Approximate values from a learned model

ML-DFT (r2SCAN) run on Hf3LaPd12 (space group Pm-3m) finished: energy of formation = -0.85 eV/atom
ML-r2SCAN+rVV10 run on hexagonal TiSe(10-10) on top of tetragonal NbO2(100) (remark: this method failed a lab check) finished: work of separation = 1.00 J/m²
ML-DFT (r2SCAN) run on CdZnGa3As3Te2 (space group Cmc21) finished: shear modulus = 31.3 GPa
ML-DFT (r2SCAN) run on Ti-Si-Ba glass (29 at.% Si and 13 at.% Ba, balance Ti) (remark: a learned potential made the glass; the modulus is about 15% above a fully relaxed glass's) finished: Young's modulus = 77 GPa
ML-DFT (r2SCAN) run on AgMoO8TeV (space group P2/c), at a temperature of 300 K finished: isotopically pure lattice thermal conductivity = 1.17 W/(m K)
ML-r2SCAN+U run on Ba2MoO6V (100) surface (space group P21/c), from the bulk band edges finished: ionization energy = 3.63 eV
ML-DFT (r2SCAN) run on Bi4Cu3La3 (110) surface (space group I-43d) finished: ionization energy = 4.19 eV
ML-r2SCAN+rVV10 with HSE06 band edges run on tetragonal BaSrTi2O6(100) [perovskite (110)]/tetragonal CuGaS2(110) heterostructure finished: valence offset (film less substrate) = -2.54 eV